Machine-learning estimates for known or invented materials (not first-principles results):

When tetragonal Ta5In2Al (space group #140) is calculated with ML-r2SCAN, the estimated band gap including spin-orbit coupling is 0.0 eV. We ran ML-r2SCAN+rVV10 shifted to the HSE06 gap on GeP2Se3S3 (space group R3) and found that its birefringence (λ = 589 nm) is 0.8. We ran ML-r2SCAN+U on triclinic CrSrF6 (space group #2) and found that its electron density-of-states effective mass is 9 m₀. We ran ML-r2SCAN on CrIr2Pt (space group P4/mmm) and found that its 700–1350 nm absorption cross section per volume of a sphere in water in the small-particle limit is 3.6 μm²/μm³. We ran ML-r2SCAN+U shifted to the HSE06 gap on rhombohedral YMn2Ge3(PO4)6 (space group #146) and found that its threshold energy for direct absorption of 10 per micrometer is 7.0 eV. When tetragonal SrAl2S4 (space group #125) is calculated with ML-r2SCAN+rVV10, the vib. free energy (298 K) is 7 meV per atom. When the Hf(0001)/WO3(−101) interface is calculated with ML-r2SCAN+rVV10 (remark: this method failed a lab check), the metal–substrate work of adhesion Wa (not exceeding 2σ_metal) is 2.8 J m⁻².